Formula  Space group  Case  Method  Remark  Result
silicon(IV) sulfide (SiS2)  P21/c, no. 14  P(Si) defect  ML-r2SCAN+rVV10 with HSE06 band edges  further charges may be stable  acceptor ionization energy (0/-) 2.6 eV
Tl2BaTe2  R-3m, no. 166  temperature: 300  ML-r2SCAN+rVV10  -  lattice contribution to the thermal conductivity at room temperature (directional average, single isotope per element, r2SCAN + BTE) 0.9 W/(m K)
CoCr2GeO6  R3, no. 146  -  ML-r2SCAN+U  -  compression modulus 225 GPa
CuRhGa2  Fm-3m, no. 225  -  ML-DFT-r2SCAN  -  compression modulus 164 GPa
amorphous Ni71Ba18La11  -  -  ML-DFT-r2SCAN  a learned potential made the glass  ΔEf 0.0 eV per atom
AgInSn2P4  I-4  (100) surface  ML-r2SCAN+rVV10  -  E_vac − E_VBM 5.2 eV
arsenic monosulfide (As4S4)  P21/c, no. 14  N(As) defect  an ML model of the study of a defect (r2SCAN+rVV10, against HSE06's band edges)  further charges may be stable  formation energy of the defect with the Fermi level at mid-gap, under growth conditions that favour it 2.1 eV
LaC4  C2/m, no. 12  -  ML-DFT-r2SCAN  -  average linear thermal expansivity at room temperature 9 ppm/K
Nb3Ru4Al12  P63/mmc, no. 194  -  ML-DFT-r2SCAN  -  compression modulus 169 GPa
PtTe–1L-ZrS2 interface  -  -  ML-r2SCAN+rVV10  -  unrelaxed interfacial cleavage energy 0.3 J m⁻²
TbTeF  P213, no. 198  evaluated at temperature T = 300 K  ML-r2SCAN+U  -  lattice thermal conductivity without isotope scattering 2.6 W/(m K)
Ce (111)/orthorhombic perovskite-type CaSnO3 (001)  -  -  ML-r2SCAN+rVV10 with HSE06 band edges  -  electron barrier height 0.1 eV
CTGS (calcium tantalum gallium silicate)  -  -  ML-r2SCANh  -  static dielectric constant ε0 23
Zn0.875Cd0.125S0.625Te0.375/Zn0.375Mg0.625S0.5Se0.3125Te0.1875 grown on Ge(110)  -  -  ML-HSE06+SOC  this method failed a lab check  band offset CBM(Zn0.375Mg0.625S0.5Se0.3125Te0.1875) − CBM(Zn0.875Cd0.125S0.625Te0.375) 0.3 eV
ZnSe  F-43m  Zn and Se on each other's sites, charge: 0  ML-DFT-r2SCAN  -  site-exchange energy for two neighboring atoms 6.8 eV
Ba4Sn7Hg8Pb  P-3m1, no. 164  (0001) face  an ML model of the study of adsorption in HSE06 (starting from r2SCAN's structures)  -  adsorption energy E_ads of CO calculated with the HSE06 hybrid functional -0.1 eV
KOH·3H2O  P21/c, no. 14  V(K) defect, growth conditions giving the lowest defect formation energy  ML-r2SCAN+rVV10 with HSE06 band edges  further charges may be stable  midgap formation energy 0.6 eV
ferric fluoride (FeF3)  R-3, no. 148  (01-12) face  ML-r2SCAN+U  -  E_vac − E_VBM 9.6 eV
NbO on AlGaAs2(001)  -  -  ML-DFT-r2SCAN  -  specific interfacial energy -0.7 J m⁻²
Sc4Te2S  R-3m, no. 166  -  ML-DFT-r2SCAN  -  predicted bandgap energy 0.0 eV
LaMgSn6  Amm2, no. 38  -  ML-DFT-r2SCAN  -  bare plasma frequency ωpl 4.8 eV
melt-quenched amorphous Hf0.42Nb0.39In0.19O2.1  -  -  ML-DFT-r2SCAN  a learned potential made the glass  zero-frequency dielectric constant 20
Hf2TlGaPt3Au3  Pmmm, no. 47  (010) face  ML-r2SCAN+rVV10  -  surface energy per unit area 0.5 J m⁻²
ScGa11Al4P16  I-42m, no. 121  P(i) defect  ML-DFT-HSE06  further charges may be stable  (+/0) donor level above the valence band 1.0 eV